crystal & space group & case & method & remark & result \\
\hline
BiMo$_2$O$_7$(1 0 $\bar{1}$) surface & P2$_1$/m & - & ML-r2SCAN+rVV10 & - & electron work function 5.11 eV \\
Cu4Pt5 & I4/mmm & - & ML-DFT (r2SCAN) & - & resistivity ρ at 300 K 9.8 μΩ cm \\
wurtz-kesterite Ag$_2$CdSnS$_4$ & - & vanadium replacing tin, in the growth that favours it most & ML-r2SCAN+rVV10 with HSE06 band edges & further charges may be stable & defect formation energy with E$_F$ halfway between the VBM and CBM 0.66 eV \\
Ta$_5$Te$_4$(1 1 0) surface & I4/m & - & an ML model of the study of adsorption in HSE06 (starting from r2SCAN+rVV10's structures) & - & H adsorption energy (HSE06) -0.04 eV \\
Pt(110)–InSe monolayer interface & - & - & ML-r2SCAN+rVV10 & - & unrelaxed interfacial cleavage energy 1.31 J/m2 \\
Rb$_2$KCd$_2$Cl$_7$ & I4/mmm & - & ML-r2SCAN+rVV10 & - & electron band mass 0.45 m₀ \\
Er5Au2Bi & I4/mcm & - & ML-optB86b-vdW & - & E$_{form}$ -0.74 eV per atom \\
Mo2(SO4)3 & R-3 & - & ML-r2SCAN+U & - & electron band mass 12.8 m₀ \\
AcPtTl(11$\bar{2}$1) surface & P$\bar{6}$2m & - & ML-RPBE & - & E$_{ad}$ of N using RPBE 0.20 eV \\
Rh$_2$NbIn & Fm$\bar{3}$m & In_Rh + Rh_In antisite pair, charge: 0 & ML-DFT (r2SCAN) & - & swap energy ΔE$_{swap}$ for two nearby atoms 1.49 eV \\
Gd$_2$SnO$_5$(0 1 0) surface & Pnma & from the bulk band edges & ML-DFT (r2SCAN) & - & ionization energy 5.70 eV \\
La$_2$Gd$_4$As$_6$S$_5$O$_{13}$ & P1 & - & ML-DFT (r2SCAN) & - & compression modulus 66 GPa \\